beta-W, isolated Ru impurity / ML-r2SCAN / solution energy E_sol (elemental solute reference) 0.11 eV
hexagonal Al (P63/mmc), isolated Nb impurity / ML-r2SCAN / solution energy E_sol (elemental solute reference) -1.04 eV
Ba3Gd2In12O30 (P-31m) / ML-r2SCAN (remark: without LO-TO splitting) / ω_max(Γ) 830 cm⁻¹
triclinic BH2KMn2O11Si3 (P-1) / ML-r²SCAN+U / formation energy -2.51 eV atom⁻¹
Ta (110) deposited on paratellurite-type TeO2 (101) / ML-r²SCAN+rVV10 with HSE06 band edges / n-type SBH 1.67 eV
monoclinic Lu2MnO6V (P21/c) / ML-r²SCAN+U+rVV10 / formation energy -3.17 eV atom⁻¹
triclinic La2O6Rb (P-1) / ML-r²SCAN+U / estimated bandgap energy 2.24 eV
monoclinic GaRbS2 (C2/c), at 300 K / ML-r²SCAN+rVV10 / isotopically pure lattice thermal conductivity 1.65 W/mK
GaN/Mg0.1875Zn0.8125O on GaN(10−10) / ML-HSE06 + spin-orbit coupling (remark: this method failed a lab check) / valence band offset E_v(GaN) − E_v(Mg0.1875Zn0.8125O) 0.11 eV
amorphous As54Ti39Al7 oxide / ML-r2SCAN (remark: a learned potential made the glass) / estimated E_gap (incl. tail states) 3.00 eV
Na2ZnGeO4 (I-4) / ML-r²SCAN+U (remark: without LO-TO splitting) / ω_max(Γ) 743 cm⁻¹
rhombohedral O8Se2SrTl2 (01-15) (R-3m), from the bulk band edges / ML-r²SCAN+rVV10 / VBM depth below vacuum 7.16 eV
ScRe2 contact on InGaAs2 (001) / ML-r2SCAN / specific interfacial energy 0.18 J/m2
tetragonal BeHgP4Si2 (I-4), at 300 K / ML-r2SCAN / isotopically pure lattice thermal conductivity 12.6 W/mK
rhombohedral AgCl6Na2Sc (02-21) (R3) / ML-r2SCAN / VBM depth below vacuum 6.68 eV
orthorhombic B7C8Co14Ga3 (Amm2) / ML-PBEsol / bulk resistivity at room temperature 46.2 micro-ohm cm
trigonal F6Li2Pb (P-31m) / ML-r2SCAN / static dielectric constant ε_0 7.6
monoclinic O12P3ScTiW (Cc) / ML-r²SCAN+U / electron effective mass m* 17.9 m_e
monolayer SnO on HfSiS / ML-r²SCAN+rVV10 / rigid work of separation 0.25 J/m2
trigonal As2Ni3Y (P-3m1) / ML-r2SCAN / bare plasma frequency ω_pl 3.84 eV
Li2YSc4Se7S2 (P1) / ML-r2SCAN (remark: without LO-TO splitting) / ω_max(Γ) 336 cm⁻¹
Heusler Au2InSc / ML-r2SCAN / bulk resistivity at room temperature 22.7 micro-ohm cm
amorphous Ga7Ge11Sb12Te55Se15 / an ML model of a learned potential / specific mass 5.40 g/cm^3
ZnTe (P63mc), Zn migration by the interstitial mechanism, charge: 2, path: the easiest / ML-r²SCAN on a learned potential's paths / migration barrier 0.33 eV
bct In, isolated Nb impurity / ML-r2SCAN / solution energy E_sol (elemental solute reference) 1.20 eV
triclinic Bi2Cl7Cs (P-1) / ML-r²SCAN+rVV10 / electron effective mass m* 1.54 m_e
rhombohedral Al7Ca3Mg2 (10-11) (R-3m) / ML-r2SCAN / WF 3.16 eV
Pd6TeO8 (Fm-3m), at 300 K / ML-r2SCAN / isotopically pure lattice thermal conductivity 9.0 W/mK
monoclinic Ba2CaSn4Tl2 (C2/m) / ML-r²SCAN+rVV10 / bulk modulus B 37.2 GPa
SrTi2ZnO6 (P-1) / ML-r2SCAN / bulk modulus B 97 GPa
single-layer WSSe (Se side down)/Mo (100) / ML-r²SCAN+rVV10 with HSE06 band edges (remark: this method failed a lab check) / n-type SBH 0.78 eV
single-layer MoS2 with an amorphous Ca0.7Zr0.3O1.3 overlayer / ML-r²SCAN with hybrid band edges (remark: a learned potential made the glass; this method failed a lab check) / conduction band offset E_c(Ca0.7Zr0.3O1.3) − E_c(MoS2) 3.36 eV